Estimated by a model fitted to DFT

surrogate r2SCAN+rVV10 predicts that NbIr3 (100) (Pm-3m) on molybdenum mononitride (10-10) (P6_3mc) has a W_sep of 5.22 J/m^2. surrogate r2SCAN+rVV10 predicts that Ta2GaC (0001) (P6_3/mmc) on zinc fluoride (101) (P4_2/mnm) (remark: this method failed a lab check: work of separation) has a W_sep of 1.84 J/m^2. surrogate r2SCAN+rVV10 gives lanthanum fluorosulfide (001) (P4/nmm) on SmSF (001) (P4/nmm) a W_sep of 1.17 J/m^2. surrogate r2SCAN+rVV10 gives molybdenum monoboride (001) (I4_1/amd) on titanium trisulfide (001) (P2_1/m) (remark: this method failed a lab check: work of separation) a W_sep of 1.19 J/m^2.